These calculated values have been blurred a little, so none is exact.

Note that the approximate r2SCAN+rVV10 unrelaxed work of separation for the W(100)/single-layer MoTe2 contact (remark: the sheet didn't stay whole) is about 1.81 J/m².
Turning to a defect pair of tungsten at the hafnium position and a hydrogen interstitial defect in monoclinic HfO2, the approximate r2SCAN transition level above valence band (+2/+1) amounts to 1.8 eV.
Density functional theory with approximate HSE06 puts the binding energy (positive if they attract) (between neutral defects) for a defect pair of carbon at the arsenic position and a hydrogen interstitial defect in c-BAs at 2.4 eV.
The entry for a defect pair of magnesium at the copper position and magnesium at the copper position in Cu2O (Pn-3m, #224) (remark: the host may rearrange around Mg_Cu–Mg_Cu(0)) records the approximate HSE06 binding energy (positive if they attract) (between neutral defects) as 1.68 eV.
Q: What is the approximate r2SCAN migration barrier (in all three dimensions) for silicon diffusing interstitially in InP (q = +2)? A: about 1.73 eV.
The approximate HSE06 with spin–orbit coupling hole barrier from the first layer into the second for the Cd0.3125Mg0.6875S0.8125Se0.1875/HgMgS (Hg content 25%) interface on a (001) GaAs substrate is 0.08 eV.
With the approximate r2SCAN with HSE06 band edges functional, the electron barrier for an IrSi contact to Si(001), with Ca segregation (remark: this method failed its lab check) works out to 0.43 eV.
